Surrogate-model predictions

{"compound": "P42/mnm MgF2(101) on P63mc BeO(10-10)", "method": "ML-predicted r2SCAN+rVV10", "work of separation [J/m²]": 1.5}
{"compound": "orthorhombic Zr₃AlN (021)/cubic RuAl (100) interface", "method": "ML-predicted r2SCAN+rVV10", "work of separation [J/m²]": 6.07}
{"compound": "rhombohedral MgCN₂ (112̄0)/orthorhombic MgSiN₂ (010) interface", "method": "ML-predicted r2SCAN+rVV10", "work of separation [J/m²]": 1.25}
{"compound": "hexagonal LaZn₅ (0001)/cubic RhSi (110) interface", "method": "ML-predicted r2SCAN+rVV10", "work of separation [J/m²]": 2.61}
{"compound": "cubic ScAs (100)/orthorhombic YGe (001) interface", "method": "ML-predicted r2SCAN+rVV10", "work of separation [J/m²]": 1.16}
{"compound": "YB₆ (111)–Ca (111) interface", "method": "ML-predicted r2SCAN+rVV10", "remark": "this method has passed no lab check, and failed one on pairs that react", "work of separation [J/m²]": 1.7}
{"compound": "tetragonal TiGa₃ (001)/cubic LiZn (100) interface", "method": "ML-predicted r2SCAN+rVV10", "work of separation [J/m²]": 2}
{"compound": "rhombohedral Pt₂Te₃ (0001)/cubic Tl₂PtCl₆ (111) interface", "method": "ML-predicted r2SCAN+rVV10", "remark": "this method failed a lab check: work of separation", "work of separation [J/m²]": 0.35}
{"compound": "Pm-3m NdHg(110) on Pnma NiGe(101)", "method": "ML-predicted r2SCAN+rVV10", "work of separation [J/m²]": 2.49}
{"compound": "NaTaO₃ (001)–Ca (001) interface", "method": "ML-predicted r2SCAN+rVV10", "remark": "this method failed a lab check: a work of adhesion's change between two substrates", "work of separation [J/m²]": 1.43}
{"compound": "tetragonal Ti₅Te₄ (110)/orthorhombic BaAg₂ (011) interface", "method": "ML-predicted r2SCAN+rVV10", "work of separation [J/m²]": 0.74}
{"compound": "Pnma Pt3Ge2(001) on Fd-3m LiZn(111)", "method": "ML-predicted r2SCAN+rVV10", "work of separation [J/m²]": 2.04}
{"compound": "tetragonal CuInS₂ (110)/rhombohedral TiNb₃O₆ (101̄1) interface", "method": "ML-predicted r2SCAN+rVV10", "work of separation [J/m²]": 1.05}
{"compound": "orthorhombic PtGe (001)/cubic LiCl (100) interface", "method": "ML-predicted r2SCAN+rVV10", "remark": "this method failed a lab check: work of separation", "work of separation [J/m²]": 0.27}
{"compound": "cubic TiW (100) [bcc (100)]/orthorhombic CaTi₂O₄ (001) interface", "method": "ML-predicted r2SCAN+rVV10", "work of separation [J/m²]": 2.64}
{"compound": "LaGaO₃ (120)–RuAl (110) interface", "method": "ML-predicted r2SCAN+rVV10", "remark": "this method failed a lab check: a work of adhesion's change between two substrates", "work of separation [J/m²]": 1.66}